Estimated by a model fitted to DFT

{"compound": "K(110) [Im-3m]/Y₂SiO₅(20-1) [C2/c]", "method": "ML-predicted r2SCAN+rVV10", "remark": "this method failed a lab check: work of separation", "ideal work of separation [J/m2]": 0.54}